Estimated by a model fitted to DFT

{"compound": "cubic CuBr (111)A/trigonal AgScSe2 (0001)", "method": "estimated r2SCAN+rVV10", "ideal work of separation [J/m2]": 0.73}
{"compound": "cubic HfRu (110)/fcc Pb (111)", "method": "estimated r2SCAN+rVV10", "ideal work of separation [J/m2]": 2.33}
{"compound": "hexagonal PtSb (10-10)/hexagonal Nb2GaC (0001)", "method": "estimated r2SCAN+rVV10", "ideal work of separation [J/m2]": 3.32}
{"compound": "interface between Ir (001) and MnP-structured NiSi (210)", "method": "estimated r2SCAN+rVV10", "remark": "this method has passed no lab check, and failed one on pairs that react", "ideal work of separation [J/m2]": 4.63}